Properties predicted by machine learning for real and hypothetical materials (not calculations)

With ML-r2SCAN, we obtain for amorphous Si–Al–La–O (25.5 at.% Si, 6.6 at.% Al, 2.8 at.% La and 65.1 at.% O) (remark: a learned potential made the glass) a formation energy per atom (ΔEf) of -3.02 eV atom⁻¹.
Calculations on a film of Pd (001) on Ti2N (101) (anti-rutile type) with ML-r²SCAN+rVV10 (remark: this method failed a lab check) yield a work of interfacial separation per unit area of 4.18 J/m².
Calculations on a tetragonal AgAlSe2 (110)/orthorhombic SrBr2 (010) heterostructure with ML-r²SCAN+rVV10 with HSE06 band edges yield a valence-band edge of AgAlSe2 above that of SrBr2 of 1.64 eV.
With ML-PBEsol, we obtain for a (100) slab of Hf2CrSi2 (space group P4/mbm) a surface formation energy of 2.46 J/m².
Calculations on a film of NiAl (110) on LiYF4 (112) (scheelite type) with ML-r²SCAN+rVV10 (remark: this method failed a lab check) yield a work of interfacial separation per unit area of 0.47 J/m².
Calculations on crystalline Zr3AlN4 on amorphous Al2O3 with ML-r2SCAN (remark: a learned potential made the glass) yield a rigid work of separation of 1.90 J/m².
Calculations on Pr3Au3Sb4 (space group I-43d) with ML-HSE06 (remark: 4f levels left out) yield a predicted bandgap of 0.87 eV.
With ML-RPBE, we obtain for a (010) slab of Co4Ir5 (space group Immm) a RPBE adsorption energy of H of -0.45 eV.
Calculations on NaAg(BH4)2 (space group R-3m) with ML-r2SCAN yield a CBM effective mass of 0.65 m_0.
Calculations on BaZrO3/SrHfxTi1−xO3 (x = 0.75), coherently strained to (001)-oriented LaGaO3 with an ML model of a dielectric-dependent hybrid+SOC (remark: this method failed a lab check) yield a conduction-band edge of SrHf0.75Ti0.25O3 above that of BaZrO3 of -0.17 eV.
Calculations on LaY4In5 (space group P4/mmm) with ML-r2SCAN yield a predicted bandgap of 0.00 eV.
With ML-r²SCAN+rVV10, we obtain for the neutral H vacancy (VH) in HBrO3 (space group P2_12_12_1) (H-rich chemical potentials) a formation energy E_f of 2.73 eV.
Calculations on In2Ir2O7 (space group Fd-3m) with ML-r2SCAN yield a ΔHf of -1.31 eV atom⁻¹.
With ML-r²SCAN with HSE06 band edges, we obtain for a Mn-on-Ir substitution (MnIr) in CaIrF6 (space group C2/m) (in the growth regime where the defect forms most readily) (remark: further charges may be stable) a ΔHf (EF = E_VBM + Eg/2) of 0.48 eV.
With ML-r2SCAN, we obtain for Pt3W deposited on amorphous ZrO2 (remark: a learned potential made the glass; this method failed a lab check) an effective work function (EWF) of 4.72 eV.
Calculations on hexagonal Ti2AlC (0001) deposited on tetragonal AlInP2 (100) [zincblende (110)] with ML-r²SCAN+rVV10 with HSE06 band edges (remark: this method failed a lab check) yield a Schottky barrier Φn of 0.78 eV.
With ML-r²SCAN+rVV10, we obtain for Hf2RuOs (space group Fm-3m) a ΔHf of -0.82 eV atom⁻¹.
Calculations on amorphous B0.9Al0.1O1.5 on GaN with ML-r²SCAN with hybrid band edges (remark: a learned potential made the glass; this method failed a lab check) yield a conduction-band edge of B0.9Al0.1O1.5 above that of GaN of 4.66 eV.
With ML-PBEsol, we obtain for a (110) slab of Ca5Au2Sb (space group I4/mcm) an electron work function of 2.76 eV.
Calculations on an amorphous Si0.8Al0.2O1.38N0.35 gate dielectric on InGaAs2 with ML-r²SCAN with hybrid band edges (remark: a learned potential made the glass; this method failed a lab check) yield a conduction-band edge of Si0.8Al0.2O1.38N0.35 above that of InGaAs2 of 4.17 eV.
Calculations on Sc3AuAl3Ge2 (space group P-62m) with ML-r2SCAN yield a plasma energy of 3.32 eV.
With ML-r2SCAN, we obtain for the (01-18) surface of HgCdS2 (space group R3m) a surface formation energy of 0.34 J/m².
Calculations on K3TiAgSe4 (space group P-1) with ML-r2SCAN yield an incompressibility of 20.0 GPa.
Calculations on a Eu-on-Sr substitution (EuSr) in Na5SrNbP4 (space group Cc) with an ML model of the study of a defect (r²SCAN, against HSE06's band edges, with one trapped carrier's self-interaction removed) (remark: further charges may be stable) yield a defect formation energy E_f (EF at midgap, most favorable chemical potentials) of 0.01 eV.
With ML-r²SCAN+rVV10 with HSE06 band edges, we obtain for fcc Co (100) deposited on orthorhombic BiInO3 (100) (remark: this method failed a lab check) a Schottky barrier Φn of 1.70 eV.
Calculations on Cu3Pb3(AsO4)4 (space group P21/c) with ML-r2SCAN yield a predicted bandgap of 1.45 eV.
With ML-r²SCAN+rVV10 with HSE06 band edges, we obtain for P21/m V2O5(001) on P-3m1 Ho2O2Se(01-11) (remark: 4f levels left out) a valence-band edge of V2O5 above that of Ho2O2Se of -2.49 eV.
With ML-r2SCAN, we obtain for Ce12Hf4In2AgRu3 (space group R3m) an incompressibility of 59 GPa.
Calculations on Tl4I3F (space group Immm) with ML-r²SCAN+rVV10 yield a valence-band hole effective mass of 0.45 m_0.
Calculations on the ZrC–BP (001) interface with ML-r2SCAN yield an energy per unit interface area of 1.09 J/m².
Calculations on a P-on-Si substitution (PSi) in SrSi2O5 (space group Cmce) (in the growth regime where the defect forms most readily) with ML-r²SCAN with HSE06 band edges (remark: further charges may be stable) yield a ΔHf (EF = E_VBM + Eg/2) of 1.00 eV.
With ML-r2SCAN, we obtain for BaIr8P4 (space group I4/m) an incompressibility of 220 GPa.